Estimates, from a fitted model

# ML-estimated bulk modulus [gigapascals]; ML-estimated thermal conductivity [W/(m K)]; ML-estimated Debye temperature [K]
Si₅V₄O₁₉ | 54 5.4 540
Os₄ScP₁₂ | 193 7.6 530
In4CuSb2O12 | 169 4.65 440
Zn₂SrNaF₇ | 62 1.39 340
Re₃Al₂Ho₉B₂₅ | 192 8.9 590
ScI3 | 13.9 1.24 130
Fe0.95Cd0.05Te0.92 | 31.2 3.03 180
CuCrS₄ | 80 2.60 370
Co3N | 207 6.7 430
Sc0.28Zr0.72Al3 | 99 32.9 550
NiCl₂O₆ (P2₁, monoclinic) | 27.1 2.88 310
Mg0.72Fe0.28O | 159 9.5 750
Fe3As | 121 8.2 320
Cr₂La₃S₆ | 71 1.21 280
CH3NiO7P | 53 2.52 500
Ca₁.₁Eu₂.₉In₃Hg₄ | 42.6 12.9 160